Estimated by a model fitted to DFT

1. tetragonal Sn(101)/orthorhombic Y3Ge4(001) interface: ML-estimated r2SCAN+rVV10 interface separation energy 1.46 J/m²
2. B2 VTc(110)/hexagonal MoC(10-10) interface: ML-estimated r2SCAN+rVV10 interface separation energy 6.09 J/m²
3. monoclinic Pt3Si(110)/tetragonal SnO2(101) interface: ML-estimated r2SCAN+rVV10 (remark: this method failed a lab check: work of separation) interface separation energy 2.38 J/m²
4. rock salt-structured TiN(110)/Y(0001) interface: ML-estimated r2SCAN+rVV10 (remark: this method has passed no lab check, and failed one on pairs that react) work of interfacial separation per unit area 3.68 J/m²